Estimated by a model fitted to DFT

With ML-predicted r2SCAN+rVV10, we obtain for R-3m NaInSe2(01-12) covered by Pmmn Cu3Al(100) (remark: this method failed a lab check: work of separation) a work of separation of 0.84 J m-2.
With ML-predicted r2SCAN+rVV10, we obtain for R-3m Pt2Te3(0001) covered by Pmmn Cu3Sn(001) a work of separation of 0.66 J m-2.